Surrogate-model predictions

Task: estimate the surrogate HSE06 result for Al occupying one Zn site adjacent to Cd substituting for Zn in wurtzite ZnO.
Answer: binding energy evaluated at mid-gap 0.09 eV

Task: estimate the ML-estimated HSE06 result for the P-on-O substitution in the first coordination shell of Y on the Al sublattice in theta-Al2O3 [C2/m].
Answer: binding energy (attraction positive) for P_O(+4) + Y_Al(+1) + h⁺ → P_O–Y_Al(+6) 1.07 eV